Crystal; Symmetry; Method; Maximum local magnetic moment [μB]
cubic Cu7Ge; Fm-3m, #225; ML-r2SCAN; 0.223
Ga3VO6; Fddd; ML-r2SCAN+U; 1.57